# A fitted model's guesses for known or invented materials (not first-principles results)

ML-DFT (r2SCAN) run on Y6ZrI2O11 in P21/m (remark: without LO-TO splitting) finished: highest phonon wavenumber at q = 0 (without LO–TO splitting) = 699 1/cm
ML-r²SCAN+rVV10 run on Sr7Y2H14S17 in P21/c (remark: without LO-TO splitting) finished: highest phonon wavenumber at q = 0 (without LO–TO splitting) = 2912 1/cm
ML-r²SCAN+rVV10 run on InCdSbTe in R3m (remark: without LO-TO splitting) finished: highest phonon wavenumber at q = 0 (without LO–TO splitting) = 178 1/cm
ML-r²SCAN+U run on BiLiO₂ in Pna2₁ (remark: without LO-TO splitting) finished: highest phonon wavenumber at q = 0 (without LO–TO splitting) = 617 1/cm
ML-r²SCAN+rVV10 run on PaHfTc2 in Fm-3m (remark: without LO-TO splitting) finished: highest phonon wavenumber at q = 0 (without LO–TO splitting) = 175 1/cm
ML-DFT (r2SCAN) run on Ca₂MgSe₃ in Cmce (remark: without LO-TO splitting) finished: highest phonon wavenumber at q = 0 (without LO–TO splitting) = 289 1/cm
ML-DFT (r2SCAN) run on ZrRe₂Ba₃O₉ in P6₃/mmc (remark: without LO-TO splitting) finished: highest phonon wavenumber at q = 0 (without LO–TO splitting) = 809 1/cm
ML-r²SCAN+rVV10 run on Be₃Se₂S in C2/c (remark: without LO-TO splitting) finished: highest phonon wavenumber at q = 0 (without LO–TO splitting) = 642 1/cm
ML-DFT (r2SCAN) run on Au₂VS₆ in C2/c (remark: without LO-TO splitting) finished: highest phonon wavenumber at q = 0 (without LO–TO splitting) = 513 1/cm
ML-r²SCAN+U run on VOF in P2₁ (remark: without LO-TO splitting) finished: highest phonon wavenumber at q = 0 (without LO–TO splitting) = 678 1/cm
ML-DFT (r2SCAN) run on CaSi₂ in P6₄22 (remark: without LO-TO splitting) finished: highest phonon wavenumber at q = 0 (without LO–TO splitting) = 427 1/cm
ML-DFT (r2SCAN) run on Rh₂Y in Fd3̄m (remark: without LO-TO splitting) finished: highest phonon wavenumber at q = 0 (without LO–TO splitting) = 258 1/cm